Properties predicted by machine learning for materials that may not exist (not first-principles results)

[ML-r²SCAN with hybrid band edges] a-Al0.6Ta0.4O1.9 on top of GaSb (remark: a learned potential made the glass; this method failed a lab check): conduction band discontinuity ΔE_c (positive if higher in Al0.6Ta0.4O1.9) = 1.9 eV
[ML-DFT-HSE06] HgInAlS4 in I-4: estimated electronic band gap = 2.7 eV
[ML-r²SCAN+U] Sr4AlMoO8 in Cmmm, at 300 K: k_L (no isotope scattering) = 5 W/m·K
[ML-DFT-r2SCAN] AuSeAs in C2: ion-clamped dielectric constant = 16
[ML-DFT-r2SCAN] Li2UO4 in Pbam, (110) surface: surface energy = 0.5 J m⁻²
[ML-r²SCAN+rVV10 with HSE06 band edges] Cs2SnCl6(100) [Fm-3m]/CrN(100) [Fm-3m] interface: valence band discontinuity ΔE_v (positive if higher in Cs2SnCl6) = -2.6 eV
[ML-r²SCAN+U] SrCa3Al16O28 in P2: average electron effective mass = 0.5 mₑ
[an ML model of the study of a defect (r²SCAN, against HSE06's band edges)] MgZn7O8 in Cm, interstitial C (remark: further charges may be stable): ΔH_f of the defect at E_F = E_VBM + E_g/2 in its most favorable growth limit = 3.7 eV
[ML-DFT-HSE06] Ba4Sr4SbAs3Cl4 in Pnma: estimated electronic band gap = 1.7 eV
[ML-r²SCAN+U] LiTiSi2O6 in P-1: ΔH_f = -3.1 eV atom⁻¹
[ML-r²SCAN+rVV10] La3CoIn in R3m: Drude plasma frequency = 2.8 eV
[ML-r²SCAN+rVV10 with HSE06 band edges] Mn3Ga(001) [I4/mmm] on top of AlF3(01-12) [R-3c] (remark: this method failed a lab check): n-type Schottky barrier height = 2.6 eV
[ML-r²SCAN+rVV10 with HSE06 band edges] ZnSe(110) [F-43m]/CsPbBr3(110) [Pm-3m] interface: valence band discontinuity ΔE_v (positive if higher in ZnSe) = -0.4 eV
[an ML model of a dielectric-dependent hybrid + SOC] β-Al1.25In0.25Ga0.5O3/β-Al0.25Ga1.75O3 on β-Al0.25In0.25Ga1.5O3(001) (remark: this method failed a lab check): conduction band discontinuity ΔE_c (positive if higher in β-Al0.25Ga1.75O3) = -0.5 eV
[ML-HSE06 + SOC] AlAs0.875Sb0.125/Zn0.5Mg0.5S0.1875Se0.8125 on GaAs(001) (remark: this method failed a lab check): conduction band discontinuity ΔE_c (positive if higher in Zn0.5Mg0.5S0.1875Se0.8125) = 0.0 eV
[ML-r²SCAN+rVV10 with HSE06 band edges] Pd4S(110) [P-421c] on top of CdSe(110) [F-43m] (remark: this method failed a lab check): n-type Schottky barrier height = 0.1 eV
[an ML model of a learned potential] amorphous GeSbS (atomic ratio Ge:Sb:S = 11:42:47): density (d) = 4.3 g/cm3
[ML-r²SCAN+rVV10] ThRu2Pt2 in P3221: estimated electronic band gap = 0.0 eV
[ML-RPBE] Co7Ir in Fm-3m, (100)-oriented surface: adsorption energy of CO calculated with the RPBE functional = -1.7 eV
[ML-r²SCAN with HSE06 band edges] cubic Dy2O3, point defect Zr_Dy (remark: further charges may be stable; 4f levels left out): transition level ε(0/+) measured from the VBM = 4.8 eV
[ML-DFT-HSE06] Li2Sn2Se3 in C2/m: estimated electronic band gap = 0.7 eV
[ML-r²SCAN+rVV10 with HSE06 band edges] CuAl2(101) [I4/mcm] on top of MgGeO3(110) [C2/c] (remark: this method failed a lab check): n-type Schottky barrier height = 0.2 eV
[ML-DFT-r2SCAN] Ta3Ni on an a-Al2O3 substrate, with 7 O/nm² at the interface (remark: a learned potential made the glass): W_sep (unrelaxed) = 2.1 J m⁻²
[ML-r²SCAN+rVV10] amorphous In–Mg–O (37.7 at.% In, 2.8 at.% Mg and 59.4 at.% O) (remark: a learned potential made the glass): tensile modulus = 110 GPa